Approximate values: calculated results with some random noise added.

Modelling Cl migration by the interstitial mechanism in ZrSiO4 (I41/amd, zircon-type, charge +1) with approximate r2SCAN, one finds that the upper bound on the 3D migration barrier is about 1.15 eV.
The upper bound on the 3D migration barrier obtained with approximate r2SCAN for interstitial sodium diffusion in orthorhombic F3Y (No. 62, singly positive) is 1.75 eV.
When interstitial iron diffusion in tetragonal OSn (No. 129, singly positive, unpaired electrons: 3) is treated with approximate r2SCAN, the upper bound on the 3D migration barrier is about 0.24 eV.
In the approximate r2SCAN description of Ti migration by the interstitial mechanism in GaN (P63mc, wurtzite, charge +2, unpaired electrons: 2) (remark: If the spin changes on the way, to 0 unpaired electrons, the barrier in r2SCAN could be as low as 1.26 eV; If the spin changes on the way, to 0 unpaired electrons, the barrier in HSE06 could be as low as 1.52 eV), the upper bound on the 3D migration barrier is about 2.21 eV.
The approximate r2SCAN data give the (0 0 1) in-plane migration barrier (upper bound) for interstitial potassium diffusion in ordered crystalline GaInO4Zn (No. 10, singly positive) (remark: r2SCAN's barrier changed by -0.36 eV from the smaller supercell to the larger, so it may not be converged in the cell's size; In r2SCAN a form with the displaced host atom further from the guest, or the host further rearranged, lies up to 0.2 eV below the lowest compact form) as about 1.7 eV.
The approximate r2SCAN value of the upper bound on the 3D migration barrier for interstitial tin diffusion in θ-Al2O3 (No. 12, net charge 0) is 3.48 eV.
The approximate r2SCAN data give the upper bound on the 3D migration barrier for diffusion of germanium-site strontium via germanium vacancies in rutile GeO2 (No. 136, net charge -6) (remark: The guest and the vacancy have formal charges of one sign, so they may repel, and be kept together only by the definition) as about 3.4 eV.
Next is interstitial gallium diffusion in rhombohedral LiO3Ta (No. 161, triply positive), where approximate r2SCAN puts the upper bound on the 3D migration barrier at 2.94 eV.
As for diffusion of hafnium-site tantalum via hafnium vacancies in monoclinic HfO2 (No. 14, triply negative), the (1 0 0) in-plane migration barrier (upper bound) with approximate r2SCAN comes out at 3.2 eV.
Within approximate r2SCAN, the upper bound on the 3D migration barrier for interstitial cobalt diffusion in rutile GeO2 (No. 136, doubly positive, unpaired electrons: 1) (remark: By the program's test, r2SCAN's top is a crossing of two electronic states, and not a smooth saddle; If the spin changes on the way, to 3 unpaired electrons, the barrier in r2SCAN could be as low as 0.66 eV; If the spin changes on the way, to 3 unpaired electrons, the barrier in HSE06 could be as low as 0.41 eV) comes to about 2.03 eV.
The predicted upper bound on the 3D migration barrier for interstitial nickel diffusion in θ-Al2O3 (No. 12, doubly positive, unpaired electrons: 2), using approximate r2SCAN, is about 1.50 eV.
The short answer is that the approximate r2SCAN upper bound on the 3D migration barrier for S migration by the interstitial mechanism in SiO2 (P3221, α-quartz, charge 0) is about 1.5 eV.
In the approximate r2SCAN description of interstitial chromium diffusion in wurtzite AlN (No. 186, net charge 0) (remark: At the highest saddle the closed shell isn't the lowest electronic state; If the spin changes on the way, to 4 unpaired electrons, the barrier in r2SCAN could be as low as 1.31 eV; If the spin changes on the way, to 4 unpaired electrons, the barrier in HSE06 could be as low as 1.23 eV; If the spin changes on the way, to 2 unpaired electrons, the barrier in r2SCAN in the smaller cell could be as low as 1.58 eV), the upper bound on the 3D migration barrier is about 3.73 eV.
